Rough figures, taken from calculations and perturbed at random.

Based on approximate HSE06 hybrid DFT, the metastable transition level below conduction band (-1/-2) for substitutional Cd on the Ga site next to a missing Ga atom in 3C-GaP (remark: Cd_Ga–v_Ga can rearrange into a lower defect) is estimated at about 1.44 eV.
Next is Hf_i diffusion in wurtzite GaN (charge state +2) (remark: In r2SCAN a form with the displaced host atom further from the guest, or the host further rearranged, lies up to 0.1 eV below the lowest compact form), where approximate r2SCAN meta-GGA puts the upper bound on the migration barrier (in all three dimensions) at about 2.5 eV.
The segregation energy (from the interior of Si0.75Ge0.25) that approximate r2SCAN meta-GGA assigns to the Si0.75Ge0.25/Si(110) heterojunction with Bi on an interfacial Ge or Si site (1.19 × 10¹⁴ atoms per square centimeter) (remark: the alloy is an ordered stand-in) is about -0.06 eV.
Going by approximate r2SCAN+rVV10 with HSE06 band edges, the conduction offset (film less substrate) for cubic ScN(100) on tetragonal CuAlS2(101) should be about -0.9 eV.
The shift of the band offsets (AlN less GaN) that approximate HSE06 hybrid DFT assigns to interstitial H at the AlN/GaN(0001) interface (2.85 × 10¹⁴ atoms per square centimeter) is -0.18 eV.
Going by approximate HSE06 hybrid DFT, the binding energy (positive if they attract) (Fermi level at the valence band's top) for interstitial H next to interstitial H in zinc-blende SiGe (F-43m, an ordered alloy) should be 1.22 eV.
The electron barrier from the lower sheet into the upper that approximate r2SCAN+rVV10 with HSE06 band edges assigns to the BiOCl/MoSSe vdW heterojunction is about -1.55 eV.
